Estimates for ideal, clean interfaces

crystal & theory & remark & W$_{sep}$ [J m⁻²] \\
\hline
tetragonal Ti$_4$O$_5$(001)/cubic V$_3$Si(100) & estimated r2SCAN+rVV10 & - & 3.2 \\
B2 TiRe(110)/fcc Cu(111) & estimated r2SCAN+rVV10 & - & 4.23 \\
η′-Cu$_6$Sn$_5$(100)/fcc Ni(110) & estimated r2SCAN+rVV10 & - & 3.29 \\
TaN(10$\bar{1}$0) [P$\bar{6}$m2]/hexagonal Be(0001) & estimated r2SCAN+rVV10 & - & 1.75 \\
R-3m HgIn(01-12) on R-3c NaNO3(10-11) & estimated r2SCAN+rVV10 & this method failed a lab check: work of separation & 0.31 \\
Fm-3m CaSe(100) on P-3m1 Hf2N2S(0001) & estimated r2SCAN+rVV10 & - & 0.66 \\
cubic Nb$_3$Sn(110)/monoclinic TiS$_3$(001) & estimated r2SCAN+rVV10 & this method failed a lab check: work of separation & 3.53 \\
Cmcm SnSe(010) on Fm-3m RbBr(100) & estimated r2SCAN+rVV10 & - & 0.25 \\
cubic HfO$_2$(111)/hexagonal Ba$_4$Ta$_2$O$_9$(0001) & estimated r2SCAN+rVV10 & - & 0.4 \\
CrB-type TaB(010)/body-centered tetragonal In(101) & estimated r2SCAN+rVV10 & - & 3.23 \\
β-NaN$_3$(01$\bar{1}$2)/orthorhombic GeS(100) & estimated r2SCAN+rVV10 & - & 0.26 \\
hexagonal Nb$_2$AlC(0001)/trigonal MgI$_2$(0001) & estimated r2SCAN+rVV10 & this method failed a lab check: work of separation & 0.42 \\